Output of a DFT surrogate:

ML-r2SCAN run on Hf₆Al₃NiC₄ (Cmcm) finished: plasma frequency ωp = 2.89 eV
ML-r2SCAN run on AlGeCN (Cm) finished: estimated energy gap = 3.01 eV
ML-r2SCAN and r2SCAN+rVV10 run on Li₂Ce₄Tl₆SiS₁₄ (P4̄2m) finished: high-frequency dielectric constant = 7.77
ML-r2SCAN run on solid solution of tin in titanium at a temperature of 600 K finished: segregation free energy at grain boundaries (ΔF_seg) = -0.23 eV